At the ML-r²SCAN level, the (001) face of tetragonal RhW (P4/nmm, #129) shows an adsorption energy of H by r2SCAN of -0.5 eV.
According to ML-r²SCAN, a neutral Zr vacancy (VZr) in tetragonal TaZrC2 (P4/mmm, #123) (Zr-rich) has a formation energy of 5.9 eV.
According to ML-HSE06 on a learned potential's paths, Te_i migration in monoclinic Cd9BaTe7Se3 (C2/m, #12) (path: the easiest) has a migration barrier of 0.4 eV.
According to ML-G0W0 with spin-orbit coupling, orthorhombic CuInU2Ba4Te5S5 (Cmc2_1, #36) has an estimated band gap of 1.1 eV.
According to ML-HSE, an Ag vacancy (VAg) in tetragonal MgAg2SiTe4 (I-42m, #121) (remark: further charges may be stable) has a transition level above valence band (0/-1) of 0.1 eV.
According to ML-HSE06 on a learned potential's paths, O migration by the vacancy mechanism in MgSO3·6H2O (R3) (charge: -2, path: the easiest) has a migration barrier of 0.7 eV.
According to ML-r2SCAN+rVV10 with HSE06 band edges, the cubic Cu3Au (100)/tetragonal Ag2BaGeS4 (001) contact (remark: this method failed a lab check) has an electron barrier of 0.7 eV.
According to ML-r2SCAN+rVV10 with HSE06 band edges, K (110) on a Bi2O3 (−101) substrate has an electron barrier of 0.5 eV.
According to ML-r2SCAN+rVV10, non-crystalline W0.33Mg0.28Zn0.25Sn0.14O1.8 (remark: a learned potential made the glass) has a Young's modulus of 77 GPa.
At the ML-r2SCAN with HSE06 band edges level, a F dopant on a S site (FS) in monoclinic In2Cu2Se3S (C2, #5) (in the growth that favours it most) (remark: further charges may be stable) shows a formation energy with Fermi level in mid gap of 1.0 eV.
At the ML-HSE06, on the structure from r2SCAN+rVV10 level, BiSbSe3 (R3m) shows an electronic permittivity in HSE06 of 19.
At the ML-r2SCAN+rVV10 level, PbMoO3(SeO3) (P-1) shows a formation energy of -1.6 eV per atom.
According to ML-HSE06 with spin–orbit coupling, the junction between Si1−xGex (x = 0.3125) and AlP1−xSbx (x = 0.3125) grown on Si0.25Ge0.75(110) (remark: this method failed a lab check) has an electron barrier from the first layer into the second of 0.0 eV.
At the ML-r2SCAN+rVV10 level, Pd (111) on a KBr (110) substrate (remark: this method failed a lab check) shows a work of separation of 0.7 J/m².
At the ML-r²SCAN level, the (20-1) surface of Ti4Pt2Zn5 (P2/m) shows an adsorption energy of F by r2SCAN of -2.3 eV.
At the ML-r²SCAN level, tetragonal GaZnLiN2 (P-4, #81) shows an estimated band gap of 1.6 eV.